Estimates from a network trained on simulations for real and hypothetical materials (not first-principles results).

ML-r2SCAN with HSE06's shift run on Ge16.6Nb8.9Si6.4O68.2 glass (remark: a learned potential made the glass; this method failed a lab check) finished: optical constant n at 633 nm = 1.729
ML-r2SCAN+U run on trigonal Ni3NbO6 (nickel niobium oxide) (P-3m1) finished: vib. free energy (100 K) = 64.1 meV per atom
ML-DFT (r2SCAN) run on Rb5InBi8 (R-3m), (0001) surface finished: isotropic surface stress f (tensile positive) = 0.18 N/m
ML-DFT (r2SCAN) run on La2Zn3PtAl4 (P-4m2) finished: ratio of absorption cross-section to particle volume for a small sphere suspended in water at wavelengths of 700 to 1350 nm = 5.84 μm²/μm³